Within ML-r2SCAN, Na$_{2}$Cd$_{2}$Bi$_{2}$O$_{9}$ (Imm2) is found to have an effective hole mass of 3.8 m0.